ML estimates for real and hypothetical materials (not first-principles results).

Calculations on Sc2Pr2Ge2C (I4/mmm) with ML-DFT-r2SCAN (remark: probably metallic, and in good metals electrons carry most of the heat) yield a minimum lattice thermal conductivity of 0.823 W/(m K).

With ML-DFT-r2SCAN, we obtain for Ca43Al7Zn7Ga5 (I4/mmm) (remark: probably metallic, and in good metals electrons carry most of the heat) a minimum lattice thermal conductivity of 0.584 W/(m K).

With ML-DFT-r2SCAN, we obtain for HfNb3Ga2C2 (P3m1) (remark: probably metallic, and in good metals electrons carry most of the heat) a minimum lattice thermal conductivity of 1.22 W/(m K).

With ML-DFT-r2SCAN, we obtain for MgAu4 (I4/m) (remark: probably metallic, and in good metals electrons carry most of the heat) a minimum lattice thermal conductivity of 0.509 W/(m K).